Surrogate-model predictions for real and hypothetical materials (not calculations)

We ran ML-r²SCAN+rVV10 on rubidium nickel scandium selenide (RbNiScSe3) (space group P-1) and found that its estimated bandgap energy is 0.58 eV.

We ran ML-PBEsol on Ge12NiPt3Sc12 (space group Pmc21) and found that its estimated bandgap energy is 0.00 eV.

When intermetallic Ba8In3 (space group C2/m) is calculated with ML-r2SCAN, the estimated bandgap energy is 0.00 eV.

When Mg4Zr3Ti2N9 (space group C2/m) is calculated with ML-r2SCAN, the estimated bandgap energy is 0.00 eV.